# Properties predicted by machine learning

We ran ML-r2SCAN on Ba3 Np2 O9 Sc1 in No. 8 and found that its refractive index (RI) is 2.2.
We ran ML-HSE06 on mercury indium sulfide in No. 1 and found that its reflectance in the transparent region below the gap is 0.17.
We ran ML-r2SCAN on Ba3 Fe2 Ge4 in No. 12 and found that its elastic tensor component C11 is 82 GPa.
We ran ML-r²SCAN with HSE06's shift on glassy Al0.53Sr0.47O1.265 (remark: a learned potential made the glass; this method failed a lab check) and found that its optical constant n at 633 nm is 1.71.
When As1 Te1 Zr1 in No. 71 is calculated with ML-r2SCAN, the ε″ (interband, 1.25 eV) is 15.
When Li3 Se6 U1 Y2 in No. 12 is calculated with ML-r2SCAN, the gap to the next-higher conduction band in the same spin channel is 0.4 eV.
We ran ML-r²SCAN+rVV10 on Nb2 O7 Tl4 in No. 164 and found that its estimated direct gap E_g,dir with spin-orbit coupling included is 2.7 eV.
We ran ML-r²SCAN+rVV10 with HSE06 band edges on interstitial hydrogen in bismuth diselenide in No. 12 (in the growth limit that most favours this defect) (remark: further charges may be stable) and found that its ΔE_f(q = -1) with the Fermi energy at the VBM is 2.3 eV.
When Mn6 P3 V1 in No. 225 is calculated with ML-r2SCAN, the spin polarization of the current is 6 %.
We ran ML-r2SCAN on PdRuPbIn in I-4m2 and found that its Debye temperature T_D is 236 K.
When SrPd4Co in Pmma is calculated with ML-r2SCAN, the unscreened free-carrier plasma energy ħω_p is 3.5 eV.
When Ca5Pd2Sn5 in Immm is calculated with ML-r2SCAN, the ρ_0λ product is 28 ×10⁻¹⁶ Ω m².
We ran ML-r2SCAN on SrAl2(PO4)2Cl2 in P212121 and found that its m*_h,∥c is 12 m_e.
When TiCr2Po4 in C2/m is calculated with ML-r2SCAN, the CIE L* is 68.
We ran ML-r2SCAN on As1 Fr2 Sn1 in No. 63 and found that its bulk modulus is 15 GPa.
When As2 Dy1 O8 Sc1 in No. 119 is calculated with ML-r2SCAN, the mean energy of the longitudinal polar phonons is 65 meV.